Estimated by a model fitted to DFT

At the ML-HSE06 hybrid DFT level, the Fe_i–C_P center in ZB indium(III) phosphide (remark: shallow levels aren't counted) shows a transition level above valence band (+1/0) of 0.71 eV.
At the surrogate HSE06 hybrid DFT level, the Sc_Hf–I_O center in monoclinic hafnium dioxide shows a binding energy (positive if they attract) (I_O(+5) + Sc_Hf(-1) → I_O–Sc_Hf(+4)) of 2.03 eV.
According to ML-estimated HSE06 hybrid DFT, In on Ge's site next to P on O's site in α-quartz GeO2 (P3121) (remark: shallow levels aren't counted) has a transition level above valence band (+4/+2) of 1.34 eV.
At the surrogate HSE06 hybrid DFT level, the V_Mg–Zn_Mg center in periclase (magnesia) shows a binding energy (positive if they attract) (between neutral defects) of 1.32 eV.